Estimated by a model fitted to DFT

HfZrO4 in Pc, Be-Fe pair (Be_{Hf}–Fe_{i}), an ordered alloy by ML-predicted DFT-HSE06 (remark: shallow levels aren't counted) -> trap level E_t − E_v (3+/2+) 0.66 eV